All results below come from a machine-learned surrogate that estimates what the named method would give; none is a calculation or measurement. Some random noise has been added.

With ML-estimated HSE06, the defect-defect binding energy for the 1NN complex of Si occupying one Te site with an interstitial Co atom in zinc-blende CdTe (remark: all defects neutral) is 2.2 eV.
Applied to the TiN(001)/tetragonal zirconia-type HfO2(101) interface with 1.1e15 S atoms per square centimetre (remark: this method failed a lab check: a work of adhesion's change between two substrates), ML-estimated r2SCAN+rVV10 gives the work of separation as 0.4 J/m².
What does ML-estimated HSE06 give for the defect-defect binding energy of HfSiO4 containing one Co atom in place of a host Hf atom and Te substituting for O as nearest neighbours (remark: all defects neutral)? 3.8 eV.
[ML-estimated HSE06] The defect binding energy (pair and separate parts all uncharged, positive means bound) for SiGe containing P substituting for Si and substitutional Zr on the Ge site as nearest neighbours is 1.37 eV.
Based on ML-estimated HSE06, the pairwise binding energy for Ni occupying one W site paired with substitutional Sn on the W site at nearest-neighbour distance in monolayer WS2 (remark: all defects neutral) is estimated at 1.2 eV.
The short answer is that the ML-estimated HSE06 pair binding energy for a single Na atom replacing La adjacent to the F interstitial in rhombohedral LaAlO3 (remark: all defects neutral) is 0.83 eV.
The pairing energy (isolated neutral defects minus neutral pair, positive if bound) for SiGe, ordered as zinc blende (the real alloy is random) with vanadium at an interstitial site sitting right next to one Se atom in place of a host Ge atom, according to ML-estimated HSE06, is about 1.10 eV.
If you need the complex binding energy (sum of the two neutral formation energies minus that of the neutral pair) for substitutional Ga in the first coordination shell of S at an interstitial site in Ge (Fd-3m), ML-estimated HSE06 gives 0.4 eV.
If you need the defect-defect binding energy for a single Bi atom replacing S next to the S monovacancy in monolayer MoS2 (remark: all defects neutral), ML-estimated HSE06 gives 1.8 eV.
Entry for Ag(001) deposited over F at a dose of 4.3e14 cm^-2 on scheelite-type HfGeO4(001) (remark: not checked against measurements): ML-estimated r2SCAN film-substrate work of separation (including relaxation, with the impurity remaining on the surface where it is more stable) = about 1.2 J/m2.
The binding energy (neutral pair relative to its separate neutral parts, positive if bound) that ML-estimated HSE06 assigns to the first-neighbour pair formed by the Cr_Ge substitutional defect and Ru at a site normally held by Si in SiGe, ordered as zinc blende (the real alloy is random) is 1.4 eV.
Note on a substitutional N atom placed at the Li-on-Si(111) interface (remark: an idealized interface): segregation energy (negative when the best interface site is more stable than a site inside the semiconductor) with ML-estimated r2SCAN is about -2.8 eV.
Property: interstitial trapping energy; system: interstitial Cl attached to a single Ge3V defect in silicon (remark: all defects neutral); ML-estimated HSE06 value: 3.71 eV.
The ML-estimated r2SCAN+rVV10 data give the relaxed separation work (lower of the values for leaving the impurity on the film or on the substrate) for Pt(111) bonded to Ga-ended Ti2GaC(0001) (211 MAX structure) with 1.4e15 Si atoms per square centimetre in between (remark: this method has passed no lab check, and failed one on pairs that react) as 2.10 J/m².
